# A fitted model's guesses for known or invented materials

Calculations on Y6Co5Pt [Immm, no. 71] with ML-r2SCAN yield an intraband plasma frequency of 3.53 eV.

Calculations on CaB2O4(001) on a trigonal La2O3(0001) substrate, coincidence cell 3 with ML-r2SCAN+rVV10 with HSE06 band edges yield a valence band offset Ev(CaB2O4) − Ev(La2O3) of -0.97 eV.

With ML-r2SCAN, we obtain for Ba4Fe2Cu6O13 [Pmmm, no. 47] a predicted band gap of 0.03 eV.

With ML-r2SCAN+U, we obtain for a (01-12)-oriented surface of Cd3Mn3V4O16 [R32, no. 155] a γ_surf of 0.76 J/m2.